| Compound | Functional | Remark | Formation energy [eV/atom] |
|---|---|---|---|
| amorphous Sb24Ge5Se45Te26 | ML-r2SCAN+D3 | a learned potential made the glass | -0.08 |